Rough figures, taken from calculations and perturbed at random.

Approximate DFT-HSE06 | a defect pair of a Ge-for-Si substitution and the O self-interstitial in alpha-quartz SiO2 | (0/−1) level's depth below the conduction band minimum | 3.66 eV
The approximate r2SCAN (VASP, relaxed) result for the energy change on segregation from the bulk of Sn for Si in plane 5 (site 1, with 4 Si as neighbours) at a contact of amorphous Ti0.50Si0.50 on Si, sample 1 is 0.02 eV.
The approximate DFT-HSE06 number for the segregation energy from bulk In0.5Ga0.5P of Zn substituting for Al, Ga or In at the In0.5Al0.5P/In0.5Ga0.5P(001) interface (at a coverage of 1.55 × 10¹⁴ atoms cm⁻²) is 0.1 eV.
Approximate DFT-r2SCAN puts the Em (3D, upper bound) for B_i diffusion in bulk 2H-WSe2 (singly negative) at about 2.67 eV.
The approximate DFT-HSE06 functional places the pairing energy for F_O^{+1} + Fe_Ga^{-1} ⇌ (F_O–Fe_Ga)^{0} (> 0 is attractive) for a defect pair of a F-for-O substitution and a Fe-for-Ga substitution in monoclinic Ga2O3 at about 0.51 eV.
Q: What is the approximate HSE06 + SOC energy change on segregation from the bulk for Se for Si in plane 5 (site 3, with 1 Ge and 3 Si as neighbours) at a contact of amorphous Ti0.50(Si,Ge)0.50 on Si0.5Ge0.5, wide sample 3? A: about -1.2 eV.
The approximate DFT-r2SCAN number for the solute segregation energy at the strongest trapping site of K in the Pt matrix (T = 800 K) is about -2.46 eV.
In the case of Li on Mg's site next to Li on Mg's site in MgO (Fm-3m), the pairing energy for p-type limit, EF = Ev (> 0 is attractive) from approximate DFT-HSE06 is 0.33 eV.
System: the TiSi/Si(001) interface, with Sn segregated at the interface (remark: this method failed its lab check); functional: approximate r2SCAN with HSE06 band edges; Schottky barrier Φn: 0.4 eV.
Within approximate DFT-HSE06, the (+1/0) level relative to the valence band maximum for Al on Ge's site next to P on Ge's site in α-quartz GeO2 (P3121) comes to 1.3 eV.
We consider Y on Hf's site next to interstitial Cu in monoclinic HfO2 (P21/c), for which the approximate PBE0 (+2/+1) level relative to the valence band maximum is about 1.04 eV.
According to approximate r2SCAN+rVV10 with HSE06 band edges, the VBM of AlN relative to LaCrO3 for an AlN(11-20) (P6_3mc)/LaCrO3(110) (Pnma) stack equals about 0.89 eV.
Within the approximate r2SCAN (VASP, relaxed) approximation, the ΔΦBn for substitutional Ga on Si site 10 (5 Pt neighbors) in the amorphous Pt0.50Si0.50 contact film on Si (sample 3) takes the value about -0.1 eV.
For an oxygen divacancy in monoclinic ordered Hf0.5Zr0.5O2 (Pc, atomically ordered alloy), the approximate PBE0 (+2/+1) level relative to the valence band maximum is 3.74 eV.
Using approximate r2SCAN+rVV10 with HSE06 band edges, we find that the VBM of CaF2 relative to ZnPtF6 for a CaF2(110) (Fm-3m)/ZnPtF6(01-12) (R-3) stack is 1.59 eV.
We report the approximate DFT-r2SCAN max. ETS over solute jumps for N-vacancy-assisted migration of N-site S in β-Si3N4 (doubly positive) as 5.0 eV.
